Surrogate-model predictions

* Al2O3 (C2/m), interstitially diffusing Ta in the +4 charge state, θ-phase: surrogate r2SCAN hopping barrier for long-range diffusion 1.85 eV
* monoclinic ZrO2, F_O-Cl_i complex: ML-predicted HSE06 (remark: shallow levels aren't counted) +2/+1 level, VBM-referenced 2.16 eV